Machine-learning estimates, not calculations

{"formula": "baddeleyite (ZrO2)", "case": "Ta-Sr pair (Ta_Zr–Sr_Zr)", "xc": "ML-predicted HSE", "binding energy (positive = bound) for (Sr_Zr–Ta_Zr)′ from Sr_Zr′′ + Ta_Zr• [eV]": 0.51}
{"formula": "m-HfO2", "case": "N-Li pair (N_i–Li_i)", "xc": "estimated HSE", "binding energy (positive = bound) for n-type limit, EF = Ec [eV]": 0.75}
{"formula": "diamond cubic Si", "sg": "Fd-3m", "case": "interstitial Cl next to interstitial vanadium (V, which isn't a vacancy)", "xc": "ML-predicted HSE", "remark": "shallow levels aren't counted", "transition level ε(+1/0) measured down from the CBM [eV]": 0.41}
{"formula": "hexagonal GaN", "case": "Ta-Ge pair (Ta_Ga–Ge_Ga)", "xc": "estimated HSE", "remark": "shallow levels aren't counted", "transition level ε(+3/+2) measured from the VBM [eV]": 2.04}